Learned estimates of DFT results for possibly hypothetical materials.

[ML-r²SCAN+rVV10] Ga2Ba6N6HI (Cc): predicted E_gap = 1.7 eV
[ML-r²SCAN] Bi2SnEr6 (P-62m) (remark: 4f levels left out): predicted E_gap = 0.0 eV
[ML-r²SCAN] AlIr2TiSr (I-4m2): predicted E_gap = 0.0 eV
[ML-r²SCAN] ordered CaCu2Sn1.5Ge0.5 (P-4m2): predicted E_gap = 0.0 eV
[ML-r²SCAN+rVV10] K2NaP (Cmcm): predicted E_gap = 0.9 eV
[ML-r²SCAN] Pt5CoNb2 (Amm2): predicted E_gap = 0.0 eV
[ML-r²SCAN+U] PdSb2F8 (C2/m): predicted E_gap = 2.0 eV
[ML-r²SCAN+rVV10] Bi2K8Po (Immm): predicted E_gap = 0.5 eV
[ML-r²SCAN] Ga6FeTb2 (Fm-3m) (remark: 4f levels left out): predicted E_gap = 0.0 eV
[ML-r²SCAN] Ca7Sr2 (P-62m): predicted E_gap = 0.0 eV
[ML-DFT-LDA] ErMg35Pd72 (P6/mmm) (remark: 4f levels left out): predicted E_gap = 0.0 eV
[ML-r²SCAN] Al7Co2Nb5 (Cmmm): predicted E_gap = 0.0 eV